MnAl3 (Pnma) by ML-DFT-r2SCAN → width of the photon-energy range with hyperbolic dispersion 0.00 eV
tetragonal Sr2Au3Al4Sn (P-4m2, no. 115) by ML-DFT-r2SCAN → width of the photon-energy range with hyperbolic dispersion 0.00 eV